Note: every value here is a machine-learned estimate of the named method's result; none was calculated or measured. Some random noise has been added.

System: substitutional Pd on the Ga site in the first coordination shell of one Ru atom in place of a host Ga atom in GaN (P63mc); functional: estimated HSE06; pairing energy (isolated neutral defects minus neutral pair, positive if bound): about 1.21 eV.
Q: What is the estimated HSE06 neutral-pair binding energy for As substituting for O in the first coordination shell of an interstitial Ag atom in SrTiO3 (I4/mcm)? A: 3.19 eV.
In this work, the pair dissociation energy (energy needed to split the neutral pair into isolated neutral defects) for a single O vacancy with Fe at a site normally held by Zn as its nearest neighbour in ZnO at the estimated HSE06 level is 0.52 eV.
Applied to the C_As substitutional defect as a nearest neighbour of an interstitial vanadium atom in In0.5Ga0.5As, with In and Ga in alternate (001) planes (the real alloy is mostly random), estimated HSE06 gives the neutral-pair binding energy as 1.8 eV.
According to estimated HSE06, the neutral binding energy (referenced to the two isolated neutral defects, positive if pairing is favoured) for zinc-blende CdTe in which the Te vacancy has captured the W interstitial equals 1.9 eV.
For the 1NN complex of one vanadium atom in an interstitial position with a single Si atom replacing Te in zinc-blende ZnTe, we find the estimated HSE06 binding energy (energy released when two neutral defects form a neutral pair) to be about 3.04 eV.
If you need the neutral-state binding energy for the 1NN complex of an interstitial Pd atom with the Co-on-Al substitution in α-Al2O3, estimated HSE06 gives 1.4 eV.
For reference, the estimated HSE06 neutral-state binding energy for one Te atom in place of a host P atom as a nearest neighbour of a single N atom replacing P in InP is about 0.79 eV.
In the estimated HSE06 description of an extra Mo atom between lattice sites taken up by the V_O defect in monoclinic HfO2, the neutral complex binding energy is 1.38 eV.
[estimated HSE06] The neutral binding energy (referenced to the two isolated neutral defects, positive if pairing is favoured) for a defect pair in fluorite CaF2 with a single As atom replacing F next to a single Bi atom replacing Ca is 4.5 eV.
In the estimated HSE06 description of a single Sc interstitial next to Cl at an interstitial site in Y2O3, the neutral-pair binding energy (positive when the pair is more stable than its separate neutral parts) is about 5.18 eV.
The table lists the estimated HSE06 neutral-pair binding energy for a single H adatom adjacent to the W adatom in monolayer MoTe2 as 0.9 eV.
